Machine-learning estimates, not calculations

3C-silicon carbide, Cd-for-Si substitution next to an O-for-Si substitution
functional: ML-DFT-HSE06
pair binding energy for Cd_Si[2−] + O_Si[0] ⇌ (Cd_Si-O_Si)[2−] (positive means attraction): 0.92 eV